Output of a DFT surrogate for materials that may not exist (not simulated directly)

[ML-r²SCAN+U] barium yttrium vanadium oxide (Ba2YV3O8) in P2/m: direction-averaged coefficient of linear thermal expansion (CLTE) at 300 K = 10.1 ppm/K
[ML-r²SCAN+rVV10] C18H16Cl2N4 in P1: electron effective mass = 5.5 m0
[ML-r²SCAN+rVV10 with HSE06 band edges] Bi (0001)/Li3PO4 (010) stack: n-type SBH = 4.78 eV
[ML-r²SCAN] Zr2Sc2Ir2Ru intermetallic in I4: formation energy from the elements = -0.87 eV atom⁻¹
[ML-r²SCAN+rVV10] AsBiDySbSe6 in P21/m: electron effective mass = 0.29 m0
[ML-r²SCAN+rVV10] Al0.63B0.33Zr0.04Ox glass (remark: a learned potential made the glass): volumetric mass density = 2.92 g/cc
[ML-r²SCAN+rVV10] rubidium lead sulfide (Rb2PbS2) in P21/c, (001)-oriented surface: surface energy γ = 0.27 J/m2
[ML-HSE06 + SOC] Ga0.9375In0.0625Sb/Al0.875In0.125Sb heterostructure on In0.125Al0.875Sb(001) (remark: this method failed a lab check): CBO (In0.125Al0.875Sb − In0.0625Ga0.9375Sb) = 0.72 eV
[ML-r²SCAN] amorphous SiO2/HfO2 gate stack with 75% W–25% Ba oxide dipole layer (remark: a learned potential made the glass; this method failed a lab check; the HfO2 is largely crystalline): Vth shift = -0.631 V
[ML-r²SCAN+rVV10 with HSE06 band edges] potassium niobium selenide (K3NbSe4) in Pnma, W incorporated on the Nb sublattice (remark: further charges may be stable): (0/-) thermodynamic transition level above the valence band edge = 2.49 eV
[ML-r²SCAN+U] AsNi2O6Zn in P1: bulk modulus K = 189 GPa
[ML-r²SCAN] amorphous Si47Ni27B26 oxynitride with 32% N (remark: a learned potential made the glass): low-frequency dielectric constant = 6.24
[ML-r²SCAN] ZnSe (zinc monoselenide) in P63mc, (10-10)-oriented surface: IP = 5.85 eV
[ML-r²SCAN+rVV10 with HSE06 band edges] trigonal SrSb2O6 (11-20) on top of tetragonal CaMoO4 (001): VBO (SrSb2O6 − CaMoO4) = -0.07 eV
[ML-r²SCAN+rVV10] Re (0001)/α-cristobalite-structured SiO2 (001) stack (remark: this method failed a lab check): ideal work of separation = 2.30 J/m2
[ML-HSE06 + SOC] Al0.6875Ga0.3125As0.5625P0.4375/Ga0.25Al0.75P heterostructure on In0.25Al0.75P(001) (remark: this method failed a lab check): VBO (Al0.6875Ga0.3125As0.5625P0.4375 − Al0.75Ga0.25P) = 0.27 eV
[an ML model of the study of a defect (r²SCAN, against HSE06's band edges)] ScVO4 in I41/amd, Cl on O's site (remark: further charges may be stable): defect formation energy E_f (EF at midgap, most favorable chemical potentials) = 1.42 eV
[ML-r²SCAN+rVV10] monolayer PtTe2 on ZrTe2: ideal work of separation (unrelaxed) = 0.26 J/m2
[ML-r²SCAN] calcium cobalt tantalum nitride (CaCoTa2N4) in Cmcm: predicted band gap = 0.00 eV
[ML-r²SCAN] amorphous SiO2/HfO2 with an oxide layer of 50% B and 50% Ca (remark: a learned potential made the glass; this method failed a lab check; the HfO2 is largely crystalline): Vth shift = -0.605 V
[ML-HSE06] Cs2TiO(P2O7) in P212121: predicted band gap = 5.43 eV
[ML-r²SCAN+rVV10] cubic Cu (100) covered by tetragonal CdGeAs2 (110), fit 2 (remark: this method failed a lab check): ideal work of separation = 1.83 J/m2
[ML-QSGW] YLuO3 in P3: predicted band gap = 7.80 eV
[ML-HSE06] lithium yttrium manganese oxide (LiYMn3O8) in Cm: predicted band gap = 3.31 eV
[ML-r²SCAN] Y16Al3Ga9Ag4 in C2/c: bulk modulus K = 69 GPa
[ML-r²SCAN] β-Ga2O3 (100) with a HfAl3 overlayer: interfacial energy = -2.55 J/m2
[ML-r²SCAN on a learned potential's paths] LaFeSn intermetallic in P4/nmm, Fe interstitial migration, path: the easiest: migration barrier = 0.79 eV
[ML-r²SCAN] Y0.48Si0.33Mg0.11La0.08Ox glass (remark: a learned potential made the glass): formation energy E_f = -3.44 eV atom⁻¹
[ML-r²SCAN] VPO5 in P212121: direction-averaged coefficient of linear thermal expansion (CLTE) at 300 K = 11.7 ppm/K
[ML-r²SCAN+rVV10] H4S5Sr3 in C2, T = 300 K: κL (isotopically pure) = 1.05 W/mK
[ML-r²SCAN with HSE06's shift] Te0.65As0.3Sn0.05 glass (remark: a learned potential made the glass; this method failed a lab check): predicted Tauc band gap = 0.55 eV
[ML-r²SCAN] Rb2SiO3 (rubidium silicate) in P21/c, Rb_Si + Si_Rb antisite pair, charge: 0: close anti-site pair energy = 4.98 eV